Compound & Space group & Case & Theory & Remark & (0/1−) CTL above the VBM [eV] \\
\hline
Sr₂YHO₃ & No. 129 & oxygen vacancy defect (v_O) & ML-DD-RSH-CAM & further charges may be stable & 5.57 \\